Approximate values from a learned model:

| Formula | Theory | Remark | Tensile modulus [GPa] |
|---|---|---|---|
| Si0.76La0.24O1.88 glass | ML-r²SCAN+rVV10 | a learned potential made the glass | 67 |